These calculated values have been blurred a little, so none is exact

approximate HSE06 predicts that the Sr_Hf-V_O complex in polar orthorhombic HfO2 has a binding energy (positive if they attract) (Sr_Hf(-2) + v_O(+2) → Sr_Hf–v_O(0)) of 1.9 eV. approximate r2SCAN gives Li migration by the interstitial mechanism in Si (Fd-3m) (diamond-cubic, charge +1) a migration enthalpy (in all three dimensions) of 0.87 eV.